Cu2BaGeS4 (space group Pmn21, #31) (temperature: 300 K) was studied in ML-r²SCAN, where its κ_L (isotopically pure) equals 1.65 W/(m·K).
Ba3Sr4Ge2B6C6 (space group Cc) was studied in ML-r²SCAN, where its directionally averaged lattice thermal conductivity κ_l at 300 K for a monoisotopic composition (Peierls–Boltzmann equation, r2SCAN) equals 2.73 W/(m·K).